ordered Ga₀.₇₅Al₀.₂₅P (No. 121), Fe incorporated on the Al sublattice by ML-HSE06 (remark: further charges may be stable) -> (0/+1) defect level above the top of the valence band 0.0 eV
glassy Co₇₉B₁₅Hf₆ by ML-r2SCAN (remark: a learned potential made the glass) -> E_form 0.0 eV/atom
RbCsS (No. 62), neutral Cs vacancy defect, Cs-rich chemical potentials by ML-r2SCAN+rVV10 -> defect formation enthalpy ΔHf 2.9 eV
AlGaN₂(101̄0) contacted by Hf₂Ga₃ by ML-r2SCAN -> specific interfacial energy 0.9 J/m2
InGaS3 (Cmc21), Ca on In's site by ML-HSE06 (remark: further charges may be stable) -> (−1/0) defect level above the top of the valence band 0.5 eV
P-3m1 CaZn2P2(0001) on P63/mmc Ru(0001) by ML-r2SCAN+rVV10 (remark: this method failed a lab check) -> interfacial work of separation 2.6 J/m2
KBaYB6O12 (R3) by ML-r2SCAN (remark: without LO-TO splitting) -> top zone-centre optical mode 1501 cm⁻¹
Ti4Pd3Zn2 (P-3m1), (0001) surface by ML-RPBE -> Ead of H using RPBE 0.0 eV
Ba₂(BO₃)Cl (No. 25) by ML-r2SCAN -> high-frequency dielectric constant ε∞ (r2SCAN) 3.0
Y2Er5Ni2Bi8Te6 (Pmn21), (110) surface by ML-r2SCAN+rVV10 -> work function Φ 4.2 eV
TlFeO(CO₃) (No. 61) by ML-HSE06 -> estimated band gap Eg 3.1 eV
C₁₆H₁₆N₂O₅Zn (No. 2) by ML-r2SCAN+rVV10 -> hole effective mass 11 m0
HfMn₆Ga₆(105) surface (No. 71) by ML-r2SCAN -> work function Φ 4.3 eV
SrLa2P (R-3m), (10-14) surface by ML-RPBE -> Ead of H using RPBE -0.8 eV
Mg₀.₆₁Si₀.₃₉O₀.₇₈N₀.₄ glass by ML-r2SCAN (remark: a learned potential made the glass) -> E_form -2.2 eV/atom
amorphous Si64Y26Ca10 oxide by ML-r2SCAN+rVV10 (remark: a learned potential made the glass) -> E_form -3.3 eV/atom